At the ML-DFT-r2SCAN level, a (110)-oriented monoclinic Ba3O20SeSi4Sr6 surface (space group C2/m) (from the bulk band edges) shows an electron affinity χ of 1.3 eV.
According to ML-DFT-HSE06, a (010)-oriented orthorhombic LAO surface (space group Imma) (from the bulk band edges) has an electron affinity χ of 1.3 eV.
According to ML-DFT-HSE06, a (101)-oriented tetragonal As2Ba2Mg3O2 surface (space group I4/mmm) (from the bulk band edges) has an electron affinity χ of 1.9 eV.
According to ML-DFT-HSE06, a (101)-oriented tetragonal As2Cd2LaO2Pu surface (space group P4mm) (from the bulk band edges) has an electron affinity χ of 2.5 eV.
At the ML-DFT-r2SCAN level, a (001)-oriented orthorhombic ruthenium diarsenide surface (space group Pnnm) (from the bulk band edges) shows an electron affinity χ of 4.4 eV.
At the ML-DFT-r2SCAN level, a (112)-oriented tetragonal tantalum yttrium oxide TaYO4 surface (space group I4_1/amd) (from the bulk band edges) shows an electron affinity χ of 2.7 eV.
According to ML-DFT-HSE06, a (102)-oriented orthorhombic barium gallium oxide Ba2Ga2O5 surface (space group Pbca) (from the bulk band edges) has an electron affinity χ of 0.7 eV.
At the ML-DFT-HSE06 level, a (011)-oriented orthorhombic calcium cyanamide surface (space group Pnma) (from the bulk band edges) shows an electron affinity χ of 0.4 eV.
According to ML-DFT-r2SCAN, a (01-1)-oriented triclinic potassium copper tin oxide K4CuSn2O7 surface (space group P-1) (from the bulk band edges) has an electron affinity χ of 2.1 eV.
At the ML-DFT-HSE06 level, a (010)-oriented triclinic BaClF9PbSr2 surface (space group P1) (from the bulk band edges) shows an electron affinity χ of 4.7 eV.
At the ML-DFT-r2SCAN level, the (010) surface of BaTiO3 (space group P212121) (from the bulk band edges) shows an electron affinity χ of 1.6 eV.
According to ML-r2SCAN+rVV10, a (001)-oriented orthorhombic Ga4P3Sb surface (space group Amm2) (from the bulk band edges) has an electron affinity χ of 4.0 eV.
At the ML-DFT-HSE06 level, a (010)-oriented orthorhombic potassium manganese selenide K2MnSe2 surface (space group Ibam) (from the bulk band edges) shows an electron affinity χ of 0.9 eV.
At the ML-DFT-HSE06 level, a (10-10)-oriented hexagonal yttrium hexacyanocobaltate surface (space group P6_3/mmc) (from the bulk band edges) shows an electron affinity χ of 2.4 eV.
According to ML-DFT-r2SCAN, a (10-12)-oriented trigonal Cr3O12Se2Tl surface (space group P-3m1) (from the bulk band edges) has an electron affinity χ of 5.9 eV.
At the ML-r2SCAN+rVV10 level, the (01-18) surface of ZnGaSbTe (space group R3m) (from the bulk band edges) shows an electron affinity χ of 4.0 eV.
At the ML-DFT-r2SCAN level, a (10-11)-oriented rhombohedral Bi6O12S surface (space group R-3) (from the bulk band edges) shows an electron affinity χ of 3.1 eV.
According to ML-DFT-r2SCAN, a (10-10)-oriented hexagonal barium bismuth oxide BaBi2O6 surface (space group P6_3/mcm) (from the bulk band edges) has an electron affinity χ of 5.5 eV.
According to ML-DFT-r2SCAN, the (110) surface of Rb3NaSi4 (space group Cmcm) (from the bulk band edges) has an electron affinity χ of 0.8 eV.
According to ML-DFT-HSE06, a (001)-oriented orthorhombic BaO7Si2Zn2 surface (space group Cmcm) (from the bulk band edges) has an electron affinity χ of 1.9 eV.
According to ML-DFT-r2SCAN, a (103)-oriented tetragonal barium manganese antimonide BaMn2Sb2 surface (space group I4/mmm) (from the bulk band edges) has an electron affinity χ of 3.4 eV.
According to ML-DFT-r2SCAN, a (110)-oriented orthorhombic barium niobium sulfide Ba2Nb2S7 surface (space group Cmc2_1) (from the bulk band edges) has an electron affinity χ of 4.8 eV.
At the ML-DFT-HSE06 level, the (010) surface of La2CrS4 (space group Pca21) (from the bulk band edges) shows an electron affinity χ of 3.8 eV.
At the ML-DFT-r2SCAN level, a (11-1)-oriented monoclinic lutetium niobate surface (space group C2/c) (from the bulk band edges) shows an electron affinity χ of 1.8 eV.